Estimated by a model fitted to DFT

rutile O2Sn in P4_2/mnm, In_Sn–S_O pair | estimated HSE06 | E_b (energy cost of separating the pair) for In_Sn′ + S_O•••••• -> (In_Sn-S_O)••••• 3.15 eV
cubic BAs in F-43m, Ga on B's site next to In on B's site | surrogate HSE06 | E_b (energy cost of separating the pair) for Ga_B× + In_B× -> (Ga_B-In_B)× -0.21 eV
gallium nitride (GaN), K_Ga–Ga_i pair | ML-HSE06 | E_b (energy cost of separating the pair) for neutral defects 5.92 eV
β-N4Si3, Sn_Si–N_i pair | estimated HSE06 | E_b (energy cost of separating the pair) for neutral defects 0.11 eV
ordered Hf0.5Zr0.5O2 in Pc, P_Hf–F_i pair, ordered alloy phase | ML-HSE06 | E_b (energy cost of separating the pair) for E_F at the CBM 0.26 eV
Si2N2O in Cmc21, B on Si's site next to Zn on Si's site | ML-HSE06 | E_b (energy cost of separating the pair) for neutral defects 1 eV
Si, In_Si–Ti_Si pair | estimated HSE06 | E_b (energy cost of separating the pair) for E_F at the CBM 0.13 eV
hafnium oxide (HfO2) in Pca2_1, Fe_i–Fe_i pair | estimated HSE06 | E_b (energy cost of separating the pair) for Fe_i• + Fe_i• -> (Fe_i-Fe_i)•• 0.11 eV
alpha-Al2O3 in R-3c, Ca_Al–Zn_Al pair | ML-predicted HSE06 | E_b (energy cost of separating the pair) for Ca_Al′ + Zn_Al′ -> (Ca_Al-Zn_Al)′′ -0.44 eV
tetragonal GeO2, Se_O–Si_Ge pair | estimated HSE06 | E_b (energy cost of separating the pair) for neutral defects -0.11 eV
zinc-blende Si0.5Ge0.5, C_Ge–P_Si pair, ordered alloy phase | ML-HSE06 | E_b (energy cost of separating the pair) for C_Ge× + P_Si• + 2 e⁻ -> (C_Ge-P_Si)′ 0.25 eV
β-CSi, As_C–Se_Si pair | ML-predicted HSE06 | E_b (energy cost of separating the pair) for As_C• + Se_Si• + 2 e⁻ -> (As_C-Se_Si)× 0.34 eV